Neither calculated nor measured, every value below is a machine-learned model's estimate of what the named method would find. Some random noise has been added.

In the case of the nearest-neighbour configuration of the Ni_Ge substitutional defect and an extra H atom between lattice sites in germanium, the binding energy (drop in energy from two distant neutral defects to one neutral pair) from ML-HSE06 is 1.8 eV.
ML-r2SCAN segregation energy (energy change on moving the dopant from inside the semiconductor to its most stable interface site) for Au at an interstitial site at the Si(001) face beneath a layer of Rh (fcc) (remark: an idealized interface): about -2.08 eV.
Applied to Nb on the Ga sublattice adjacent to the Y-on-Ga substitution in wurtzite GaN, ML-HSE06 gives the binding energy (separated minus paired, all defects neutral) as 0.5 eV.
Within the ML-HSE06 approximation, the sequential binding energy (energy with which the preformed neutral cluster holds one further neutral interstitial) for the complex formed when the N interstitial joins a complex of one vacancy and one Zn on adjoining lattice sites in germanium takes the value 3.4 eV.
Modelling the H_As substitutional defect with a single P atom replacing In as its nearest neighbour in InGaAs2 with ML-HSE06, one finds that the pairing energy (isolated neutral defects minus neutral pair, positive if bound) is about 1.5 eV.
The predicted full dissociation energy (cost of separating the cluster into a vacancy and individual dopants, all neutral) for the vacancy-dopant cluster BSiV in Ge (Fd-3m), using ML-HSE06, is -0.2 eV.
Q: What is the ML-r2SCAN+rVV10 relaxed film-substrate work of separation for an interface holding 2.9 B atoms per square nanometre between Co(0001) and Al-ended 211 MAX-type Ti2AlN(0001) (remark: this method has passed no lab check, and failed one on pairs that react)? A: 4.0 J/m².
For Li(110) on B-ended aluminium diboride-type TiB2(0001) with 10.1 B atoms per square nanometre between them (remark: not checked against measurements), the interfacial work of separation expected from ML-r2SCAN is 3.0 J/m2.
The entry for the Au(001)/lithium niobate-type LiTaO3(10-10) stack with an amount of Cr equivalent to 0.41 ML between the layers (remark: not checked against measurements) records the ML-r2SCAN relaxed work of separation as 0.56 J/m².
We report the ML-HSE06 pair dissociation energy (energy needed to split the neutral pair into isolated neutral defects) for substitutional Ga on the Sc site and interstitial W in adjacent positions in the Sc2O3 (Ia-3) lattice as 1.2 eV.
